Surrogate-model predictions

BN (space group F-43m), interstitial K next to interstitial Li | ML-predicted HSE06 (remark: shallow levels aren't counted) | transition level above valence band (+2/0): 4.43 eV
monoclinic ZrO2, La on Zr's site next to W on Zr's site | ML-HSE06 (remark: shallow levels aren't counted) | -1/-2 charge-state transition energy above the VBM: 4.96 eV
α-quartz SiO2, Sr on Si's site next to a vacancy of Si | ML-estimated HSE06 (remark: shallow levels aren't counted) | position of the +2/+1 level above the VBM: 0.61 eV
monoclinic HfO2 (space group P21/c), Al on Hf's site next to interstitial vanadium (V, which isn't a vacancy) | surrogate HSE06 (remark: shallow levels aren't counted) | (+1/0) defect level above the top of the valence band: 3.65 eV
β-Ga2O3 (space group C2/m), Se replacing an O atom paired with substitutional Zn on the Ga sublattice | ML-HSE06 (remark: shallow levels aren't counted) | transition level above valence band (+5/+3): 0.93 eV
Cu2O (space group Pn-3m), nearest-neighbor pair of substitutional molybdenum on the copper sublattice and iron replacing a copper atom | ML-predicted HSE06 (remark: shallow levels aren't counted) | thermodynamic +1/0 level above the valence band: 1.33 eV
InGaZnO4 (space group P2/m), extra F atom between lattice sites as a nearest neighbour of one Sb atom in place of a host Zn atom, an ordered alloy | ML-HSE06 (remark: shallow levels aren't counted) | transition level above valence band (+1/0): 2.38 eV
3C-SiC, nearest-neighbour pair of substitutional Si on the C site and the Cl_C substitutional defect | ML-HSE06 (remark: shallow levels aren't counted) | position of the +2/+1 level above the VBM: 1.73 eV
In0.5Ga0.5As, with In and Ga in alternate (001) planes (the real alloy is mostly random), C-on-As substitution in the first coordination shell of one Ba atom in place of a host In atom | estimated HSE06 (remark: shallow levels aren't counted) | thermodynamic charge transition level (0/-1) from the valence band: 0.29 eV
β-Si3N4, Sc_Si-Si_N complex | surrogate HSE06 (remark: shallow levels aren't counted) | transition level above valence band (+1/0): 2.13 eV
bixbyite In2O3, H_i-Ni_i complex | estimated HSE06 (remark: shallow levels aren't counted) | (+3/+2) level measured from the valence band maximum: 1.73 eV
cassiterite (SnO2), vacancy on the O site beside Be substituting for Sn | estimated HSE06 (remark: shallow levels aren't counted) | transition level above valence band (+2/+1): 0.41 eV